# A fitted model's guesses for possibly hypothetical materials (not calculations)

amorphous Hf6Te94
functional: ML-r²SCAN+rVV10
remark: a learned potential made the glass
energy of formation: 0.03 eV/atom